Machine-learning estimates, not calculations

fcc Cu(111) on trigonal B2O3(01-11) by ML-estimated r²SCAN+rVV10 (remark: this method failed a lab check: work of separation) -> work of separation per unit area 0.38 J m-2
rhombohedral Bi(01-15) on anti-Ruddlesden-Popper Ca4P2O(101) by ML-estimated r²SCAN+rVV10 (remark: this method failed a lab check: work of separation) -> work of separation per unit area 1.01 J m-2
Ag(111)/baddeleyite-type HfO2(−111) by ML-estimated r²SCAN+rVV10 (remark: this method failed a lab check: a work of adhesion's change between two substrates) -> interface separation energy 0.76 J m-2
fcc Pb(110) on tetragonal Ti2N(110) by ML-estimated r²SCAN+rVV10 -> work of separation per unit area 2.62 J m-2
P42/mnm TaO2(100) on Pm-3m Ti3AlC(100) by ML-estimated r²SCAN+rVV10 -> work of separation per unit area 2.13 J m-2
rhombohedral InSe(0001) on hexagonal MoSe2(0001) by ML-estimated r²SCAN+rVV10 -> work of separation per unit area 0.27 J m-2
rhombohedral Y2C(10-14) on hexagonal Ti(10-11) by ML-estimated r²SCAN+rVV10 -> work of separation per unit area 2.43 J m-2
tetragonal TiAl(001) on monoclinic As2S3(010) by ML-estimated r²SCAN+rVV10 (remark: this method failed a lab check: work of separation) -> work of separation per unit area 4.04 J m-2
Zn(0001)/rutile-type GeO2(110) by ML-estimated r²SCAN+rVV10 (remark: this method failed a lab check: a work of adhesion's change between two substrates) -> interface separation energy 0.83 J m-2
tetragonal ZrAl3(001) on hexagonal Zr5Si3(10-10) by ML-estimated r²SCAN+rVV10 -> work of separation per unit area 3.36 J m-2
CsCl-type NdCd(110) on hexagonal Be(0001) by ML-estimated r²SCAN+rVV10 -> work of separation per unit area 2.24 J m-2
rutile RuO2(101) on orthorhombic SiSe2(110) by ML-estimated r²SCAN+rVV10 (remark: this method failed a lab check: work of separation) -> work of separation per unit area 0.26 J m-2
tetragonal TaO2(101) on tetragonal SnO2(101) by ML-estimated r²SCAN+rVV10 (remark: this method failed a lab check: work of separation) -> work of separation per unit area 3.81 J m-2
D03 Fe3Al(100) on fcc Rh(100) by ML-estimated r²SCAN+rVV10 -> work of separation per unit area 4.94 J m-2
cubic ScPt(110) on cubic TbHg(111) by ML-estimated r²SCAN+rVV10 -> work of separation per unit area 2.31 J m-2
orthorhombic PdSi(011) on TaN(11-20) [P-6m2] by ML-estimated r²SCAN+rVV10 -> work of separation per unit area 2.93 J m-2